Estimates for ideal, clean interfaces

Compound, Method, Remark, Result
V(110) on top of CrB-type YSi(010), surrogate r²SCAN+rVV10, "this method has passed no lab check, and failed one on pairs that react", work of interfacial separation per unit area 2.63 J/m²
Fm-3m Fe3Si(110) on Im-3m Nb(110), surrogate r²SCAN+rVV10, -, interface separation energy 4.5 J/m²
Ag(001) on top of Si3N4(0001) (β-silicon nitride type), surrogate r²SCAN+rVV10, this method failed its lab check, work of interfacial separation per unit area 1.08 J/m²
film of tetragonal Cu2ZnGeSe4(001) on orthorhombic perovskite NaMgF3(101), surrogate r²SCAN+rVV10, -, interface separation energy 0.46 J/m²
CuAu(101) on top of Zr-terminated 211 MAX-type Zr2SnC(0001), surrogate r²SCAN+rVV10, "this method has passed no lab check, and failed one on pairs that react", work of interfacial separation per unit area 3.75 J/m²
P42/mnm IrO2(100) on P6/mmm LaGa2(0001), surrogate r²SCAN+rVV10, -, interface separation energy 4.93 J/m²
film of zinc-blende AlSb(111)B on orthorhombic CsS(010), surrogate r²SCAN+rVV10, -, interface separation energy 0.54 J/m²
film of hexagonal Zr(10-10) on cubic Mo3Ge(100), surrogate r²SCAN+rVV10, -, interface separation energy 4.83 J/m²
P6/mmm La10Si8O3(10-10) on Cmcm NiB(010), surrogate r²SCAN+rVV10, -, interface separation energy 2.27 J/m²
film of bcc Nb(110) on cubic V3Si(100), surrogate r²SCAN+rVV10, -, interface separation energy 4.41 J/m²
film of tetragonal WSi2(101) on AlB2-type YSi2(10-11), surrogate r²SCAN+rVV10, -, interface separation energy 2.03 J/m²
film of hcp Er(10-11) on hexagonal WC(10-11), surrogate r²SCAN+rVV10, -, interface separation energy 3.76 J/m²
Fm-3m La(111) on Cmcm CaAg(001), surrogate r²SCAN+rVV10, -, interface separation energy 1.51 J/m²
Pnma PdGe(101) on P6422 TaSi2(0001), surrogate r²SCAN+rVV10, -, interface separation energy 3.09 J/m²
Ce(111) on LiAlO2(100) (γ-LiAlO2 structure), surrogate r²SCAN+rVV10, this method failed a lab check: a work of adhesion's change between two substrates, work of interfacial separation per unit area 0.63 J/m²
film of tetragonal CuMnAs(100) on trigonal PtSe2(0001), surrogate r²SCAN+rVV10, -, interface separation energy 1.09 J/m²
film of cubic TaN(100) on hexagonal GaN(10-10), surrogate r²SCAN+rVV10, this method failed a lab check: work of separation, interface separation energy 2.52 J/m²
Pm-3m Ti3InN(100) on Fm-3m BaSe(100), surrogate r²SCAN+rVV10, this method failed a lab check: work of separation, interface separation energy 0.83 J/m²
film of chalcopyrite CuInTe2(110) on cubic PbTe(110), surrogate r²SCAN+rVV10, -, interface separation energy 0.71 J/m²
film of cubic LaMg2(110) on cubic YIr2(110), surrogate r²SCAN+rVV10, -, interface separation energy 3.68 J/m²
film of rutile IrO2(100) on cubic KZnF3(100), surrogate r²SCAN+rVV10, this method failed a lab check: work of separation, interface separation energy 1.13 J/m²
film of tetragonal Ni3P(100) on orthorhombic LiC(101), surrogate r²SCAN+rVV10, this method failed a lab check: work of separation, interface separation energy 1.15 J/m²
film of hexagonal NiSb(10-10) on rutile IrO2(110), surrogate r²SCAN+rVV10, -, interface separation energy 1.46 J/m²
film of WC-type MoP(10-11) on orthorhombic ScSi(111), surrogate r²SCAN+rVV10, -, interface separation energy 3.24 J/m²